Learned estimates of DFT results for materials that may not exist (not simulated directly).

compound; symmetry; system; functional; remark; defect formation energy E^f for a mid-gap Fermi level [eV]
Ra2SrTeO6; R-3, No. 148; Ra monovacancy, at the allowed chemical potentials that minimize its formation energy; ML-r²SCAN with HSE06 band edges; further charges may be stable; 0.28
ZnBe15O16; P3m1, No. 156; P substituting for O, at the allowed chemical potentials that minimize its formation energy; ML-r²SCAN with HSE06 band edges; further charges may be stable; 5.56
CsRb2VTe4; Pnma, No. 62; Ba substituting for Rb, at the allowed chemical potentials that minimize its formation energy; ML-r²SCAN+rVV10 with HSE06 band edges; further charges may be stable; 0.26
Tm6UO12; R-3, No. 148; Zn substituting for Tm, at the allowed chemical potentials that minimize its formation energy; ML-r²SCAN with HSE06 band edges; further charges may be stable; 1.51